Estimates, from a fitted model

Table. ML-estimated elastic stiffness c_44 [gigapascals].
P6_3/mmc W0.84Mo0.16B2 | 222
Al0.4In0.6 | 10.7
Mn2Yb | 43.8
Fd-3m Dy2Zr2O7 | 91
La0.94Mo0.06 | 15.5
Zn2Si | 53
Co2Li18O11 | 56
MnSiNi2 | 111